Machine-learning estimates, not calculations

crystal & functional & remark & work of separation [J m⁻²] \\
\hline
MgAg(110)/Ti$_5$Si$_4$(101) stack & ML-r2SCAN+rVV10 & - & 2.25 \\
Fm-3m Pt(100) on I4/mmm K2MgH4(001) & ML-r2SCAN+rVV10 & this method failed a lab check: work of separation & 1.55 \\
HfN(100)/LiTl(110) stack & ML-r2SCAN+rVV10 & - & 1.33 \\
NiMnSb(100)/LaNi$_2$(100) stack & ML-r2SCAN+rVV10 & - & 2.99 \\
ThGe(100)/cubic GaN(110) stack & ML-r2SCAN+rVV10 & this method failed a lab check: work of separation & 1.86 \\
Zr$_5$Ge$_3$(0001)/PdSi(101) stack & ML-r2SCAN+rVV10 & - & 3.12 \\
RuO$_2$(100)/ThSe$_2$(101) stack & ML-r2SCAN+rVV10 & this method failed a lab check: work of separation & 1.69 \\
Mo$_3$Si(110)/SiO$_2$(100) (P4$_1$2$_1$2) stack & ML-r2SCAN+rVV10 & this method failed a lab check: work of separation & 3.1 \\